Wherever a method is named below, the value is a machine-learned estimate of what it would give, not a calculation or measurement. Some random noise has been added.

Based on estimated HSE06, the pair binding energy for the first-neighbour pair formed by the H_i defect and H at a site normally held by As in GaAs (remark: all defects neutral) is estimated at 2.34 eV.
Result for an interstitial Cl atom next to Nb occupying one Al site in zinc-blende AlAs, estimated HSE06 level, pair stabilization energy (energy saved by combining two neutral defects into a neutral complex): 2.4 eV.
With the estimated HSE06 functional, the pair binding strength (energy by which the neutral pair lies below its separate neutral constituents) for the first-neighbour pair formed by the V_O defect and Mo on the La sublattice in hexagonal La2O3 works out to 0.5 eV.
Evaluating the binding energy (drop in energy from two distant neutral defects to one neutral pair) for a defect pair in monoclinic HfO2 with Na at an interstitial site next to the Si-on-Hf substitution with estimated HSE06 gives 1.93 eV.
With exchange and correlation described by estimated HSE06, the neutral binding energy (referenced to the two isolated neutral defects, positive if pairing is favoured) for monolayer MoS2 containing Cu substituting for Mo and As at a site normally held by S as nearest neighbours is 1.2 eV.
